Estimates from a network trained on simulations for possibly hypothetical materials (not first-principles results).

ML-r2SCAN gives Au₄Pd₃Sn₃Mn₂ in Pm3̄m a plasma energy ħω_p of 5.92 eV.
ML-r2SCAN predicts that the (101) CrMn₁₂Si₂₃ surface in P1 has a specific surface energy of 1.84 J/m².